Machine-learning estimates.

Ba7At2Cl12 (P-6) by ML-DFT-HSE06 → optical permittivity ε$_{opt}$ 3.31
Ba$_{2}$CuO$_{2}$I$_{2}$ (C2/m) by ML-HSEsol → optical permittivity ε$_{opt}$ 4.13
Sb$_{2}$Ti$_{4}$O$_{11}$ (C2/c) by ML-DFT-HSE06 → optical permittivity ε$_{opt}$ 5.35
Cu3VO6 (Cmc21) by ML-DFT-HSE06 → optical permittivity ε$_{opt}$ 4.78
Li$_{4}$N$_{2}$O$_{7}$ (P$\bar{1}$) by ML-DFT-HSE06 → optical permittivity ε$_{opt}$ 2.20
MgSeO$_{4}$ (Cmcm) by ML-DFT-r2SCAN → electronic dielectric permittivity ε$_{el}$ (r2SCAN meta-GGA) 2.85
KCd$_{2}$GaS$_{4}$ (I$\bar{4}$) by ML-DFT-r2SCAN → optical permittivity ε$_{opt}$ 4.85
NaCl3O8 (P-4) by ML-DFT-r2SCAN → optical permittivity ε$_{opt}$ 2.41
BaLiCa4F11 (P4bm) by ML-DFT-r2SCAN → optical permittivity ε$_{opt}$ 2.21
Th$_{3}$As$_{4}$ (I$\bar{4}$3d) by ML-r2SCAN and r2SCAN+rVV10 → optical permittivity ε$_{opt}$ 20.1
Y$_{2}$TiO$_{5}$ (P$\bar{1}$) by ML-DFT-HSE06 → optical permittivity ε$_{opt}$ 3.80
CrNb$_{2}$O$_{6}$ (P$\bar{1}$) by ML-DFT-r2SCAN → electronic dielectric permittivity ε$_{el}$ (r2SCAN meta-GGA) 5.90